Estimated by a model fitted to DFT

When Re migration by the interstitial mechanism in ZrO2 (P42/nmc) (tetragonal, charge +3) is calculated with surrogate r2SCAN meta-GGA, the migration barrier is 2.48 eV.
We ran ML-predicted r2SCAN meta-GGA on diffusion of N-site Pd via N vacancies in WC-type TaN and found that its migration barrier is 4.77 eV.
When a Lu substitutional on Al neighboring an Al vacancy in AlN is calculated with ML-estimated HSE06 hybrid DFT (remark: shallow levels aren't counted), the transition level above valence band (-1/-2) is 2.34 eV.
We ran ML-predicted HSE06 hybrid DFT on Mg on Ga's site next to Se on N's site in wurtzite GaN (P63mc) and found that its binding energy (positive if they attract) (Fermi level at the valence band's top) is 0.49 eV.
When Cl on F's site next to interstitial Li in CaF2 (Fm-3m) is calculated with surrogate HSE06 hybrid DFT, the binding energy (positive if they attract) (Fermi level at mid-gap) is 0.27 eV.
When Zr on Sc's site next to interstitial Li in cubic Sc2O3 (Ia-3) is calculated with ML-HSE06 hybrid DFT (remark: shallow levels aren't counted), the transition level above valence band (+2/0) is 4.79 eV.
We ran ML-HSE06 hybrid DFT on F at an interstitial site neighboring Li at an interstitial site in Ge and found that its binding energy (positive if they attract) (Fermi level at the conduction band's bottom) is 0.55 eV.
We ran ML-predicted HSE06 hybrid DFT on Fe on Hf's site next to a vacancy of Si in HfSiO4 (I41/amd) and found that its binding energy (positive if they attract) (Fe_Hf(+1) + v_Si(0) → Fe_Hf–v_Si(+1)) is 0.79 eV.